Estimates, from a fitted model

# ML-estimated incompressibility [GPa]; ML-estimated formation enthalpy [eV/atom]; ML-estimated thermal conductivity [W/mK]
Be2Co3Br6O20: 33 -0.56 2.3
Ag2HgGeS4: 55 -0.30 0.51
Al7H5 (P21/c): 49 0.00 25
Al6ZnO10: 220 -3.32 10
Li4MnBr3O7: 32 -1.32 1.5
La7CeSb2: 39 -0.63 4.1
Sn2TaS: 100 -0.49 15
La2Ge4Cu2O13: 90 -2.24 2.6
Na2CeNb2O8 (P21/c): 90 -2.96 1.9
CeNiF6: 29 -3.22 2.4
KScSi3O8: 76 -3.25 2.4
SbHfTe: 80 -0.76 7.7
Eu6Be3SbAs7: 54 -1.02 1.7
Sc2CdTe4: 48 -1.14 1.4
Sm0.05La2.95SnN0.93O0.04: 72 -1.15 12
GaCo4S8: 110 -0.59 5.0
H2TiCN3SF3: 17 -1.08 1.9
Er3Pt: 68 -0.77 2.0
DyO2: 180 -3.36 5.2
CaGdGa2Si3Pt2: 110 -0.83 14
Ta0.18W0.82B (Cmcm): 350 -0.47 37
Mg4SiGe2PdS11: 45 -1.05 1.7
Re0.8W0.2O3: 130 -1.64 29
CaYSi4N7: 180 -1.49 5.6
BaHoN3Si: 120 -1.56 3.0
MgSiGeO5: 140 -2.75 4.9
Ca5C16N3Cl6O19: 29 -1.41 2.1
BiGe7: 62 0.05 12
LaSiTe3 (P-31m): 33 -0.99 0.80
YbSb2Rh2: 120 -0.81 11
PrNb6Sn5: 120 -0.36 5.5
Ca3MgNb2O9: 140 -3.23 2.3